| Formula | Theory | Remark | Conduction-band offset ΔEc (barrier for electrons) [eV] |
|---|---|---|---|
| In2AsP–Er0.7Y0.3O1.5 interface | ML-r2SCAN with hybrid band edges | a learned potential made the glass; this method failed a lab check; 4f levels left out | 2.69 |